Surrogate-model predictions

According to ML-estimated hybrid DFT (HSE06), N migration by the vacancy mechanism in SiC (F-43m) (3C, on Si's site, paired with a vacancy of Si, charge +3) has a migration barrier of 7.22 eV. At the ML-estimated hybrid DFT (HSE06) level, the rhenium–tin complex (Re_Hf–Sn_Hf) in ferroelectric orthorhombic HfO2 (remark: shallow levels aren't counted) shows a (6-/7-) level's depth below the conduction band minimum of 0.23 eV. According to ML-hybrid DFT (HSE06), the tin–tantalum complex (Sn_Al–Ta_Al) in theta-Al2O3 (C2/m) (remark: shallow levels aren't counted) has a (1+/0) level relative to the valence band maximum of 4.61 eV. According to ML-estimated hybrid DFT (HSE06), a vacancy of Si next to interstitial Mn in diamond cubic Si (Fd-3m) has a pair binding energy (V_Si^0 + Mn_i^1+ → (V_Si–Mn_i)^1+, > 0 is attractive) of 2.51 eV. According to ML-estimated hybrid DFT (HSE06), the barium–vacancy complex (Ba_Si–V_Si) in hafnon (HfSiO4) has a pair binding energy (Ba_Si^1+ + V_Si^0 → (Ba_Si–V_Si)^1+, > 0 is attractive) of 3.25 eV. According to surrogate hybrid DFT (HSE06), N on O's site next to interstitial O in α-quartz SiO2 (P3221) has a pair binding energy (N_O^1+ + O_i^1+ → (N_O–O_i)^2+, > 0 is attractive) of 1.85 eV. According to surrogate hybrid DFT (HSE06), P on Ga's site next to interstitial H in wurtzite GaN (P63mc) (remark: shallow levels aren't counted) has a (3+/1+) level relative to the valence band maximum of 1.57 eV. According to ML-predicted hybrid DFT (HSE06), the potassium–potassium complex (K_i–K_i) in beta-Ga2O3 (C2/m) has a pair binding energy (neutral pair from neutral constituents, > 0 is attractive) of -0.24 eV. According to surrogate hybrid DFT (HSE06), the vacancy–hydrogen complex (V_N–H_i) in sinoite (Si2N2O) has a pair binding energy (neutral pair from neutral constituents, > 0 is attractive) of 4.28 eV. At the ML-predicted DFT (r2SCAN) level, interstitial hydrogen (H_i) diffusion in InP (F-43m) (zinc-blende, charge state -1) shows a migration barrier of 1.1 eV. At the ML-hybrid DFT (HSE06) level, Na on Ca's site next to W on Ca's site in CaF2 (Fm-3m) shows a pair binding energy (Na_Ca^1- + W_Ca^1- → (Na_Ca–W_Ca)^2-, > 0 is attractive) of -0.26 eV. According to ML-predicted hybrid DFT (HSE06), Sb on Si's site next to Y on Si's site in ZrSiO4 (I41/amd) (remark: shallow levels aren't counted) has a (0/1-) level relative to the valence band maximum of 5.34 eV. According to ML-hybrid DFT (HSE06), B on Zr's site next to Hf on Zr's site in monoclinic ZrO2 (P21/c) (remark: shallow levels aren't counted) has a (2+/1+) level relative to the valence band maximum of 0.45 eV. According to ML-hybrid DFT (HSE06), the boron–fluorine complex (B_Ga–F_As) in ZB GaAs has a pair binding energy (neutral pair from neutral constituents, > 0 is attractive) of 0.47 eV. At the ML-predicted hybrid DFT (HSE06) level, the sulfur–lithium complex (S_C–Li_i) in diamond (C) (remark: shallow levels aren't counted) shows a (3+/2+) level relative to the valence band maximum of 0.65 eV. At the ML-predicted hybrid DFT (HSE06) level, N on O's site next to interstitial vanadium (V, which isn't a vacancy) in wurtzite BeO (P63mc) shows a pair binding energy (N_O^1- + vanadium_i^2+ → (N_O–vanadium_i)^1+, > 0 is attractive) of 2.71 eV.